These calculated values have been blurred a little, so none is exact.

For N on O's site next to Ti on Ga's site in β-Ga2O3 (C2/m), we find the approximate r²SCAN lowest energy found relative to the nearest pair (charge 0, 4.5 Å apart) to be about 0.8 eV.
For the F_O–La_Hf complex in ordered Hf0.5Zr0.5O2 (Pc, no. 7, ordered mixed crystal), approximate r²SCAN gives the lowest energy found relative to the nearest pair (charge 0, 3.55 Å apart) as 0.3 eV.
With exchange and correlation described by approximate r²SCAN, the lowest energy found relative to the nearest pair (charge +2, 4.22 Å apart) for F on O's site next to Zr on Y's site in cubic Y2O3 (Ia-3) is about -0.23 eV.
Applied to the N_P–Te_P complex in zinc-blende GaP (F-43m, no. 216), approximate r²SCAN gives the lowest energy found relative to the nearest pair (charge +1, 5.45 Å apart) as -0.10 eV.
Note that the approximate r²SCAN lowest energy found relative to the nearest pair (charge +3, 4.0 Å apart) for the Ge_Y–Vac_O complex in cubic Y2O3 (Ia-3, no. 206) is 1.26 eV.
Note that the approximate r²SCAN lowest energy found relative to the nearest pair (charge +1, 4.77 Å apart) for F on S's site next to a vacancy of S in 2H-MoS2 (P63/mmc) (remark: F_S–v_S(+1) has its parts in two layers) is about -0.03 eV.
Q: What is the approximate r²SCAN lowest energy found relative to the nearest pair (charge -4, 4.24 Å apart) for the C_O–Mg_Hf complex in m-HfO2? A: about -0.60 eV.
This section concerns the Li_Zn–Vac_In complex in InGaZnO4 (P2/m, no. 10, ordered mixed crystal) (remark: Li_Zn–v_In(-4) may not be converged; Li_Zn–v_In can rearrange into a lower defect), whose lowest energy found relative to the nearest pair (charge -4, 4.86 Å apart) in approximate r²SCAN is -0.4 eV.
Approximate r²SCAN predicts the lowest energy found relative to the nearest pair (charge -1, 4.64 Å apart) for C on O's site next to F on O's site in monoclinic ZrO2 (P21/c) to be about 0.31 eV.
For the In_Cd–P_Te complex in zinc-blende CdTe, approximate r²SCAN gives the lowest energy found relative to the nearest pair (charge 0, 5.44 Å apart) as about 0.31 eV.
For the lowest energy found relative to the nearest pair (charge -3, 4.2 Å apart) for the C_O–Y_Hf complex in ordered Hf0.5Zr0.5O2 (Pc, no. 7, ordered mixed crystal), the approximate r²SCAN value is -0.52 eV.
